monoclinic Cs2K4Zn2O5 (space group C2/m) / ML-r²SCAN / hole effective mass: 14.8 mₑ
monoclinic C15H12ClNO2 (space group C2) / ML-r²SCAN / hole effective mass: 9.6 mₑ
monoclinic Ti2ON2 (space group Cc) / ML-r²SCAN / hole effective mass: 1.36 mₑ
NZP-type KZr2(AsO4)3 / ML-r²SCAN / hole effective mass: 3.11 mₑ
Sc5P5C2S3 (space group P1) / ML-r²SCAN / hole effective mass: 0.87 mₑ
EuYGe2O7 (space group C2) / ML-r²SCAN / hole effective mass: 6.5 mₑ
orthorhombic MgInAlO4 (space group Cmcm) / ML-r²SCAN / hole effective mass: 1.80 mₑ
cubic Cs2KUBr6 (space group Fm-3m) / ML-r2SCAN+U+rVV10 / hole effective mass: 15.7 mₑ